A fitted model's guesses for possibly hypothetical materials

ML-r2SCAN+rVV10 with HSE06 band edges run on SbOF [Pnma], N on O's site (remark: further charges may be stable) finished: (−1/0) acceptor level above the valence band = 0.90 eV
ML-DFT-HSE06 run on ZrO2 [P21/c], V on Zr's site (remark: further charges may be stable) finished: (−1/0) acceptor level above the valence band = 2.45 eV
ML-DFT-HSE06 run on Y2(CN2)3 [R-3c], Ca on Y's site (remark: further charges may be stable) finished: (−1/0) acceptor level above the valence band = 0.70 eV
ML-r2SCAN+rVV10 with HSE06 band edges run on rubidium dysprosium sulfide RbDyS2 [R-3m], iron at the dysprosium position (remark: further charges may be stable; 4f levels left out) finished: (−1/0) acceptor level above the valence band = 1.80 eV
ML-r2SCAN+rVV10 with HSE06 band edges run on SrCuSbSeS2 [Pmn21], sulfur-on-strontium antisite (remark: further charges may be stable) finished: (−1/0) acceptor level above the valence band = 0.78 eV
ML-DFT-HSE06 run on PdGeS3 [C2/m], palladium-on-germanium antisite (remark: further charges may be stable) finished: (−1/0) acceptor level above the valence band = 0.97 eV
ML-DFT-HSE06 run on Sr2GeO4 (strontium orthogermanate) [Pna21], nitrogen at the oxygen position (remark: further charges may be stable) finished: (−1/0) acceptor level above the valence band = 2.68 eV
ML-r2SCAN+rVV10 with HSE06 band edges run on In2Se2S [I41md], nitrogen at the selenium position (remark: further charges may be stable) finished: (−1/0) acceptor level above the valence band = 1.13 eV
ML-r2SCAN with HSE06 band edges run on Cu2MgSiSeS3 [Cm], bromine at the sulfur position (remark: further charges may be stable) finished: (−1/0) acceptor level above the valence band = 2.14 eV
ML-r2SCAN with HSE06 band edges run on LaCuTeS [P21/c], Zr on La's site (remark: further charges may be stable) finished: (−1/0) acceptor level above the valence band = 1.18 eV
ML-DFT-HSE06 run on calcium tin telluride CaSn3Te4 [I4/mmm], dysprosium at the tin position (remark: further charges may be stable; 4f levels left out) finished: (−1/0) acceptor level above the valence band = 0.60 eV
ML-DFT-HSE06 run on LaNbO4 [I41/a], W on Nb's site (remark: further charges may be stable) finished: (−1/0) acceptor level above the valence band = 5.44 eV
ML-r2SCAN with HSE06 band edges run on ordered Na2AuSb0.5As0.5 [Amm2], germanium at the arsenic position (remark: further charges may be stable) finished: (−1/0) acceptor level above the valence band = 0.43 eV
ML-r2SCAN+rVV10 with HSE06 band edges run on ordered Cd0.5Hg0.5Se [I-42d], nitrogen at the selenium position (remark: further charges may be stable) finished: (−1/0) acceptor level above the valence band = 0.06 eV
ML-r2SCAN with HSE06 band edges run on calcium phosphide CaP2 [Pnnm], vacancy on the phosphorus sublattice (remark: further charges may be stable) finished: (−1/0) acceptor level above the valence band = 1.04 eV
ML-DFT-HSE06 run on CaSn2O5 [P-1], Li on Ca's site (remark: further charges may be stable) finished: (−1/0) acceptor level above the valence band = 0.96 eV
ML-DFT-HSE06 run on SrMg(CO3)2 [Pmc21], O vacancy (remark: further charges may be stable) finished: (−1/0) acceptor level above the valence band = 5.91 eV
ML-DFT-HSE06 run on ordered Cd0.2Zn0.8Se [P42/mmc], vacancy on the selenium sublattice (remark: further charges may be stable) finished: (−1/0) acceptor level above the valence band = 2.05 eV
ML-r2SCAN with HSE06 band edges run on zinc beryllium selenide Zn3BeSe4 [P-43m], scandium at the selenium position (remark: further charges may be stable) finished: (−1/0) acceptor level above the valence band = 2.00 eV
ML-r2SCAN with HSE06 band edges run on BaGeSi3O9 [P-6c2], potassium at the barium position (remark: further charges may be stable) finished: (−1/0) acceptor level above the valence band = 1.28 eV
ML-DFT-HSE06 run on K3TlSbSeS12 [P-1], vacancy on the antimony sublattice (remark: further charges may be stable) finished: (−1/0) acceptor level above the valence band = 0.95 eV
ML-DD-RSH-CAM run on BaAu2SnS4 [C2221], As on S's site (remark: further charges may be stable) finished: (−1/0) acceptor level above the valence band = 0.55 eV
ML-r2SCAN with HSE06 band edges run on magnesium nickel niobium oxide Mg3NiNb2O9 [P321], vacancy on the nickel sublattice (remark: further charges may be stable) finished: (−1/0) acceptor level above the valence band = 1.29 eV
ML-DFT-HSE06 run on In2SiTe5 [C2], native silicon interstitial (remark: further charges may be stable) finished: (−1/0) acceptor level above the valence band = 1.19 eV